Read every value below as a machine-learned estimate of what the stated method would give, not as a calculation or measurement. Some random noise has been added.

The segregation energy (minimum dopant energy over interface sites minus its energy within the semiconductor) obtained with ML-estimated r2SCAN for P occupying one Si site at the buried interface of ScRu-covered Si(111) (remark: an idealized interface) is about -0.9 eV.
Here the interfacial segregation energy (energy at the preferred interface site, taking the semiconductor interior as zero) for N on the Si sublattice at the interface of Si(111) with an overlayer of Zr2Cu (remark: an idealized interface) is given by ML-estimated r2SCAN as -2.35 eV.
ML-estimated r2SCAN puts the interface segregation energy (referenced to the dopant inside the semiconductor, negative if the best interface site attracts it) for one F atom in an interstitial position at the plane of contact between Gd5Si3 and Si(111) (remark: an idealized interface) at about -3.8 eV.
Estimated minimum segregation energy (interface minus semiconductor interior, at the most favourable site) for substitutional Sb on the Si site at the interface of Si(111) with an overlayer of Ti2Ga3 (remark: an idealized interface) (ML-estimated r2SCAN): about -1.3 eV.
The ML-estimated r2SCAN data give the segregation energy (energy change on moving the dopant from inside the semiconductor to its most stable interface site) for Se on a host lattice site placed at the TiN-on-Ge(001) interface (remark: an idealized interface) as -3.93 eV.
The ML-estimated r2SCAN value of the dopant segregation energy for N at an interstitial site at the junction of Li and Ge(110) (remark: an idealized interface) is -2.82 eV.
Based on ML-estimated r2SCAN, the segregation energy (dopant energy at the best interface site minus that inside the semiconductor) for substitutional In at the boundary between SiGe(001) and a film of Gd3Si5 (AlB2 type with ordered vacancies) (remark: an idealized interface) is estimated at -0.90 eV.
Density functional theory with ML-estimated r2SCAN puts the interface segregation energy (referenced to the dopant inside the semiconductor, negative if the best interface site attracts it) for the Ni3Ge/Ge(001) interface with the Al-on-Ge substitution (remark: an idealized interface) at -0.85 eV.
In the ML-estimated r2SCAN description of interstitial Ti at the interface between amorphous Sc0.9Al0.1O1.5 and Si(001) (remark: an idealized interface; a learned potential made the glass), the segregation energy (energy change on moving the dopant from inside the semiconductor to its most stable interface site) is -2.94 eV.
In the ML-estimated r2SCAN description of the Zr3Ga2 (relaxed from COD 1522710)/Si(001) interface with the Se-on-Si substitution (remark: an idealized interface), the interfacial segregation energy (energy at the preferred interface site, taking the semiconductor interior as zero) is about -2.6 eV.
